Machine-learning estimates, not calculations

Calculations on a strontium–arsenic defect pair (SrC–AsC) in diamond (C) with ML-predicted HSE06 hybrid DFT yield a pair binding energy (isolated defects minus complex) for As_C⁺ + Sr_C⁰ → (As_C-Sr_C)⁺ of 2.17 eV.

Calculations on interstitial H next to interstitial Mn in diamond cubic Si in Fd-3m with ML-estimated HSE06 hybrid DFT yield a pair binding energy (isolated defects minus complex) for H_i⁻ + Mn_i⁺ → (H_i-Mn_i)⁰ of 1.9 eV.

Calculations on Cu on Zr's site next to Ge on Zr's site in monoclinic ZrO2 in P21/c with ML-predicted HSE06 hybrid DFT yield a pair binding energy (isolated defects minus complex) for Cu_Zr⁺ + Ge_Zr⁺ → (Cu_Zr-Ge_Zr)²⁺ of 0.44 eV.

Calculations on Li on Hf's site next to Sn on Hf's site in monoclinic HfO2 in P21/c with surrogate HSE06 hybrid DFT yield a pair binding energy (isolated defects minus complex) for Fermi level at the host's own trapped hole's level of 0.14 eV.

With ML-HSE06 hybrid DFT, we obtain for F on Te's site next to Ga on Cd's site in zinc-blende CdTe in F-43m a pair binding energy (isolated defects minus complex) for F_Te⁻ + Ga_Cd⁺ → (F_Te-Ga_Cd)⁰ of 0.63 eV.

With ML-predicted HSE06 hybrid DFT, we obtain for an yttrium–indium defect pair (YGa–InGa) in ZB GaAs a pair binding energy (isolated defects minus complex) for Fermi level at the valence band maximum of -0.03 eV.

With surrogate HSE06 hybrid DFT, we obtain for an oxygen–cadmium defect pair (O_i–Cd_B) in hexagonal BN a pair binding energy (isolated defects minus complex) for neutral defects of 1.38 eV.

Calculations on Hf migration by the interstitial mechanism in BAs in F-43m (zinc-blende, charge +2) with ML-r2SCAN meta-GGA yield a migration barrier of 2.65 eV.

With ML-estimated HSE06 hybrid DFT, we obtain for an antimony–oxygen defect pair (SbGa–ON) in wurtzite GaN a pair binding energy (isolated defects minus complex) for Fermi level at the valence band maximum of -1.44 eV.

Calculations on As migration by the interstitial mechanism in ZnSe in F-43m (zinc-blende, charge -1) with ML-estimated HSE06 hybrid DFT yield a migration barrier of 0.69 eV.

With ML-predicted HSE06 hybrid DFT, we obtain for interstitial silicon (Si_i) diffusion in ordered zinc blende In0.5Ga0.5As in P-4m2, tetragonal (q=-2) a migration barrier of 0.87 eV.

Calculations on a fluorine–tantalum defect pair (F_i–Ta_Ti) in anatase (TiO2) with ML-predicted HSE06 hybrid DFT yield a pair binding energy (isolated defects minus complex) for Ta_Ti⁺ + F_i⁰ → (Ta_Ti-F_i)⁺ of -0.06 eV.